# Surrogate-model predictions for real and hypothetical materials

[ML-r2SCAN] Na2ZnGeS4 (I-4), evaluated at temperature T = 300 K: median phonon mean free path for heat conduction = 16.5 nm
[ML-r2SCAN+rVV10] Ag2As2Mg3O (C2), evaluated at temperature T = 300 K: median phonon mean free path for heat conduction = 4.3 nm
[ML-r2SCAN] AuAl5S8 (P42/mcm), evaluated at temperature T = 300 K: median phonon mean free path for heat conduction = 4.1 nm
[ML-r2SCAN+rVV10] As2OS2 (P21/c), evaluated at temperature T = 300 K: median phonon mean free path for heat conduction = 23.8 nm
[ML-r2SCAN+rVV10] PbGd2Se4 (I-42d), evaluated at temperature T = 300 K: median phonon mean free path for heat conduction = 5.6 nm
[ML-r2SCAN] GaScF6 (R-3), evaluated at temperature T = 300 K: median phonon mean free path for heat conduction = 9.4 nm
[ML-r2SCAN+rVV10] K2PdSe2 (Immm), at 300 K: median phonon mean free path for heat conduction = 17.7 nm
[ML-r2SCAN+rVV10] Pd(WO4)2 (C2/m), evaluated at temperature T = 300 K: median phonon mean free path for heat conduction = 45 nm
[ML-r2SCAN] Ca3GaN3 (P21/c), at 300 K: median phonon mean free path for heat conduction = 27.3 nm
[ML-r2SCAN+U] Ca2FeAl3O8 (P21), evaluated at temperature T = 300 K: median phonon mean free path for heat conduction = 26.7 nm
[ML-r2SCAN] Ba3In2Si3O12 (Ia-3d), evaluated at temperature T = 300 K: median phonon mean free path for heat conduction = 54 nm
[ML-r2SCAN+rVV10] Y2SSe2 (Immm), at 300 K: median phonon mean free path for heat conduction = 35.9 nm
[ML-r2SCAN+rVV10] Fr2Pt3S4 (Fmmm), evaluated at temperature T = 300 K: median phonon mean free path for heat conduction = 17.4 nm
[ML-r2SCAN+U] Nd2CaO4 (P42/ncm), evaluated at temperature T = 300 K: median phonon mean free path for heat conduction = 40 nm
[ML-r2SCAN+rVV10] CsAs4O6I (P6/mmm), evaluated at temperature T = 300 K: median phonon mean free path for heat conduction = 13.3 nm
[ML-r2SCAN] CsLiU2Te5 (I4/mcm), evaluated at temperature T = 300 K: median phonon mean free path for heat conduction = 15.4 nm
[ML-r2SCAN] AgCoS2 (I-42d), evaluated at temperature T = 300 K: median phonon mean free path for heat conduction = 24.8 nm
[ML-r2SCAN+rVV10] defect chalcopyrite HgAl2Te4, evaluated at temperature T = 300 K: median phonon mean free path for heat conduction = 79 nm
[ML-r2SCAN] Cu4As7PO24 (P1), evaluated at temperature T = 300 K: median phonon mean free path for heat conduction = 17.9 nm
[ML-r2SCAN] Zn3Fe2GeS8 (Pc), evaluated at temperature T = 300 K: median phonon mean free path for heat conduction = 123 nm
[ML-r2SCAN+U] Be3Mn4Ge3O12Se (P-43n), evaluated at temperature T = 300 K: median phonon mean free path for heat conduction = 154 nm
[ML-r2SCAN] Na2Li2ZrF8 (P-42c), evaluated at temperature T = 300 K: median phonon mean free path for heat conduction = 7.6 nm
[ML-r2SCAN] Sr3ThMg6Zr2W3N16 (P21/c), evaluated at temperature T = 300 K: median phonon mean free path for heat conduction = 43 nm
[ML-r2SCAN+U] CaCo2F6 (P-31m), evaluated at temperature T = 300 K: median phonon mean free path for heat conduction = 17.9 nm
[ML-r2SCAN+U] K3Ni(CO3)(PO4) (P21/m), evaluated at temperature T = 300 K: median phonon mean free path for heat conduction = 8.2 nm
[ML-r2SCAN] MnTh2Te5 (C2/c), at 300 K: median phonon mean free path for heat conduction = 17.0 nm
[ML-r2SCAN+rVV10] K18ZrH12S5 (Pc), at 300 K: median phonon mean free path for heat conduction = 16.5 nm
[ML-r2SCAN] La3NSe3 (Pnma), at 300 K: median phonon mean free path for heat conduction = 13.4 nm
[ML-r2SCAN] KSnIrS4 (Imma), at 300 K: median phonon mean free path for heat conduction = 36.2 nm
[ML-r2SCAN] La2GaSbO7 (Imma), at 300 K: median phonon mean free path for heat conduction = 22.6 nm
[ML-r2SCAN] Na5TlS4 (Amm2), evaluated at temperature T = 300 K: median phonon mean free path for heat conduction = 11.4 nm
[ML-r2SCAN+U] MgNi2O4 (I41/amd), evaluated at temperature T = 300 K: median phonon mean free path for heat conduction = 77 nm